# Predictions of a model fitted to DFT

We ran ML-r²SCAN with HSE06 band edges on the AlGaAs2 (001)–Sr5Ge3 interface (remark: this method failed a lab check) and found that its hole injection barrier is 0.9 eV.

When the AlN (000-1)–MoNi4 interface is calculated with ML-r²SCAN with HSE06 band edges (remark: this method failed a lab check), the hole injection barrier is 2.6 eV.

We ran ML-r²SCAN with HSE06 band edges on the Ga2AsSb (001)–TiCu2Al interface (remark: this method failed a lab check) and found that its hole injection barrier is 0.4 eV.

We ran ML-r²SCAN with HSE06 band edges on the InAlP2 (110)–Zr interface (remark: this method failed a lab check) and found that its hole injection barrier is 1.3 eV.

When the GaN (000-1)–V2H interface is calculated with ML-r²SCAN with HSE06 band edges (remark: this method failed a lab check), the hole injection barrier is 2.5 eV.

We ran ML-r²SCAN with HSE06 band edges on the AlGaN2 (000-1)–TiAl interface (remark: this method failed a lab check) and found that its hole injection barrier is 3.0 eV.

We ran ML-r²SCAN with HSE06 band edges on Ta on β-Ga2O3(001) (remark: this method failed a lab check) and found that its hole injection barrier is 4.2 eV.

When TaRu on InGaAs2(110) is calculated with ML-r²SCAN with HSE06 band edges (remark: this method failed a lab check), the hole injection barrier is 0.6 eV.

When the O-terminated diamond (100)–FeNi3 interface is calculated with ML-r²SCAN with HSE06 band edges (remark: this method failed a lab check), the hole injection barrier is 2.0 eV.

When NbAu2 on Si(110), with segregated As is calculated with ML-r²SCAN with HSE06 band edges (remark: this method failed a lab check), the hole injection barrier is 0.7 eV.

When the Ge (111)–Cu2Sb interface is calculated with ML-r²SCAN with HSE06 band edges (remark: this method failed a lab check), the hole injection barrier is 0.1 eV.

We ran ML-r²SCAN with HSE06 band edges on Ir on CdS(000-1) (remark: this method failed a lab check) and found that its hole injection barrier is 1.8 eV.